Machine-learning estimates, not calculations

crystal, symmetry, system, functional, migration barrier [eV]
β-silicon nitride, P63/m, "Be_i diffusion, charge state 0", ML-estimated r2SCAN meta-GGA, 0.59
rutile stannic oxide, P42/mnm, "N_i diffusion, charge state +5", ML-r2SCAN meta-GGA, 1.01
Au, Fm-3m, "F migration by the interstitial mechanism, fcc", surrogate r2SCAN meta-GGA, 0.35
LaAlO3, R-3c, "Au migration by the interstitial mechanism, rhombohedral, charge -1", ML-HSE06 hybrid DFT, 1.06
WC-type tantalum mononitride, P-6m2, migration of the Mo_N–Vac_N pair, ML-estimated r2SCAN meta-GGA, 4.84
cobalt disilicide (CoSi2), #225, "vacancy-mediated Na diffusion on the Co sublattice, fluorite-type", ML-r2SCAN meta-GGA, 2.85
4H-silicon carbide, P63mc, "interstitial vanadium diffusion, charge state +3", estimated r2SCAN meta-GGA, 2.79
fluorite-type calcium fluoride, Fm-3m, "Sb_i diffusion, charge state -1", surrogate HSE06 hybrid DFT, 0.69